Estimates from a network trained on simulations (not calculations)

compound; symmetry; system; theory; remark; result
rhombohedral Li4Zn3V3O12I; R3c; -; ML-DFT-r2SCAN; -; shear modulus G 21 GPa
orthorhombic NiInO3; Pnma; (121) surface plane; ML-DFT-r2SCAN; -; r²SCAN adsorption energy of CO -1.1 eV
orthorhombic ZrTa5AlC2N; P212121; -; ML-DFT-r2SCAN; -; plasma frequency 2.6 eV
RaSi4O9; P321; P on Si's site, in the growth that favours it most; ML-r2SCAN with HSE06 band edges; further charges may be stable; formation energy (E_F = E_g/2) 0.5 eV
monoclinic Sr3Li6Nb3Sn4; C2/m; (110) surface plane; ML-DFT-r2SCAN; -; WF 2.7 eV
orthorhombic C4H8N2O2; Pbca; -; ML-DFT-HSE06; -; predicted E_g 6.0 eV
monoclinic C8H12Cl2CuN6; P21/c; -; ML-r2SCAN+rVV10; -; effective hole mass 15 m₀
interface between LaPt2 and AlGaN2(000-1); -; -; ML-r2SCAN with HSE06 band edges; this method failed a lab check; n-SBH 2.8 eV
triclinic Gd8CoCr7O24; P-1; (201) surface plane; ML-DFT-r2SCAN; -; surface energy σ 1.6 J/m2
tetragonal ordered K0.5Na1.5Se; P4/mnc; v_K⁰, K-rich growth conditions; ML-DFT-r2SCAN; -; ΔE_f 3.0 eV
Si0.375Ge0.5Sn0.125/Si1−xGex (x = 0.4375) heterojunction, (001) orientation, at the in-plane lattice constant of Ge; -; -; ML-HSE06 + spin-orbit coupling; this method failed a lab check; valence band offset E_v(Si0.375Ge0.5Sn0.125) − E_v(Si0.5625Ge0.4375) 0.2 eV
Mg7Ga2Sn; I4/mmm; -; ML-DFT-r2SCAN; -; plasma frequency 3.6 eV
HfZr2N3; P-3m1; -; ML-DFT-r2SCAN; -; bulk resistivity at room temperature 16 μΩ-cm
orthorhombic LiFeTiO4; Imma; -; ML-r2SCAN+U; -; shear modulus G 72 GPa
amorphous Si64La18Al18 oxynitride with 11% N; -; -; ML-r2SCAN with HSE06's shift; "a learned potential made the glass; this method failed a lab check"; predicted Tauc bandgap E_g 5.8 eV
orthorhombic ordered GaSb0.5As0.5; Pmn21; (100) surface plane; ML-DFT-r2SCAN; -; IP 4.9 eV
amorphous As71S29 (at.%); -; -; ML-r2SCAN+D3; a learned potential made the glass; ΔE_f 0.0 eV/atom
CoS2(100) on an AuSn4(010) substrate; -; -; ML-r2SCAN+rVV10; this method failed a lab check; interface separation energy 0.7 J/m2
Sn6PoO8; F-43m; (310) surface; ML-DFT-r2SCAN; -; hydrogen adsorption energy calculated with the r²SCAN functional -0.5 eV
Im-3m V(100) on P42/mnm ZnSb2O6(100); -; -; ML-r2SCAN+rVV10 with HSE06 band edges; this method failed a lab check; n-SBH -0.6 eV
tetragonal MnGe10Al9; I4/m; (210) surface plane; ML-RPBE; -; nitrogen adsorption energy calculated with the RPBE functional -0.3 eV
rhombohedral Pr3ErO6; R-3; -; ML-DFT-r2SCAN; -; effective hole mass 5 m₀
amorphous Ge5As25Se70 (at.%); -; -; ML-DFT-HSE06; a learned potential made the glass; predicted E_gap (excl. tail states) 2.2 eV
hexagonal C(0001) on a Ta2N(10-10) substrate; -; -; ML-r2SCAN+rVV10; this method failed a lab check; interface separation energy 1.1 J/m2